# Estimates from a network trained on simulations for materials that may not exist (not first-principles results)

ML-r2SCAN with HSE06 band edges run on Ca2GaTaO6 (I4/m), nitrogen-for-oxygen substitution (remark: further charges may be stable) finished: ε(1-/0) − Ev = 1.86 eV
ML-r2SCAN+rVV10 with HSE06 band edges run on AgCd2InSe4 (I-42m), Mn on Cd's site (remark: further charges may be stable) finished: ε(1-/0) − Ev = 1.80 eV
ML-hybrid DFT (HSE06) run on Cu2HgSnS4 (I-42m), lithium-for-mercury substitution (remark: further charges may be stable) finished: ε(1-/0) − Ev = 0.04 eV
ML-r2SCAN with HSE06 band edges run on Sr6Y2Al4O15 (C2), nitrogen-for-oxygen substitution (remark: further charges may be stable) finished: ε(1-/0) − Ev = 2.32 eV
ML-hybrid DFT (HSE06) run on Mn6AlIn2FeTeO18 (C2/m), oxygen self-interstitial (remark: further charges may be stable) finished: ε(1-/0) − Ev = 1.50 eV
ML-hybrid DFT (HSE06) run on CdBe2S3 (Fdd2), beryllium self-interstitial (remark: further charges may be stable) finished: ε(1-/0) − Ev = 3.45 eV
ML-hybrid DFT (HSE06) run on Cu2ZnSiS4 (Pmn21), silicon monovacancy (remark: further charges may be stable) finished: ε(1-/0) − Ev = 0.75 eV
ML-r2SCAN+rVV10 with HSE06 band edges run on HfS2 (P63/mmc), aluminum-for-hafnium substitution (remark: further charges may be stable) finished: ε(1-/0) − Ev = 0.33 eV
ML-hybrid DFT (HSE06) run on FeP4 (P21/c), Ge on P's site (remark: further charges may be stable) finished: ε(1-/0) − Ev = 0.80 eV
ML-r2SCAN with HSE06 band edges run on CdAlAsSe (R3m), nickel-for-aluminum substitution (remark: further charges may be stable) finished: ε(1-/0) − Ev = 0.88 eV
ML-hybrid DFT (HSE06) run on AgGaTeSe (Cc), nitrogen-for-tellurium substitution (remark: further charges may be stable) finished: ε(1-/0) − Ev = 0.02 eV
ML-r2SCAN with HSE06 band edges run on Mg2CoTaO6 (P-1), oxygen self-interstitial (remark: further charges may be stable) finished: ε(1-/0) − Ev = 2.45 eV